Estimates from a network trained on simulations (not first-principles results):

## AgMg(110) on Ga2O3(100) (β-gallia structure)
ML-r2SCAN+rVV10 with HSE06 band edges results
electron injection barrier: 0.1 eV

## Mo(110) in contact with Si2N2O(110)
ML-r2SCAN+rVV10 with HSE06 band edges results
electron injection barrier: 3.8 eV

## Sn(100) in contact with PbF2(111)
ML-r2SCAN+rVV10 with HSE06 band edges results
electron injection barrier: 2.1 eV

## Ta(110) in contact with BaF2(111)
ML-r2SCAN+rVV10 with HSE06 band edges results
electron injection barrier: 2.4 eV